ML-r2SCAN+rVV10 predicts that amorphous Sn18.8Bi9.1La8.3O63.8 (remark: a learned potential made the glass) has a density of 6.92 g/cm³.

ML-r2SCAN predicts that the Pa5Hf10S16O8 (10-10) surface (space group P63/mmc, no. 194) has a work function of 3.84 eV.

ML-r2SCAN+rVV10 predicts that Pd(001) bonded to MgWO4(−111) (wolframite type) (remark: this method failed a lab check) has a work of separation of 0.94 J/m².

ML-r2SCAN predicts that amorphous Hf35Ge33Ga21Zr11 oxide (remark: a learned potential made the glass) has a static dielectric constant of 13.5.